Estimates, from a fitted model

# ML-estimated band gap [eV]
Ba$_{0.8}$Sr$_{0.2}$Y$_{4}$Si$_{5}$O$_{17}$: 6.9
AsSnSe$_{3}$: 1.3
Nd$_{6}$K$_{2}$S$_{7}$Te$_{3}$: 2.0
Sr3InRhO6: 2.5
La$_{0.02}$Eu$_{1.98}$ErBrO$_{4}$: 2.7
ErIn2.6Y0.4S6: 1.6
FeRb$_{2}$NaCl$_{6}$: 2.2
Sr$_{2}$MgLa$_{2}$O$_{6}$: 5.2
ScTlSe$_{1.5}$S$_{0.5}$: 1.1
Sc$_{3}$B$_{2}$N$_{5}$: 2.9
Rb$_{4}$Te$_{4}$Si: 2.3
Al0.66Y0.34N (P63mc): 4.0
SmAgSe2: 1.6
Cd0.95Bi0.05O: 2.6
Sb0.99Bi0.01TeI: 1.2
NiMn$_{3}$H$_{6}$O$_{10}$: 1.9
ZnBa$_{2}$AsSb: 0.8
K3Na6H9Ru2O13: 1.9
orthorhombic bismuth mononitride (Cmcm, #63): 0.51
MoO1.8S0.2: 1.4
Ce$_{2}$CaSe$_{4}$: 1.9
BiFeS: 0.16
RhF$_{3}$As$_{3}$: 2.2
NaAl$_{3}$Se$_{5}$: 3.5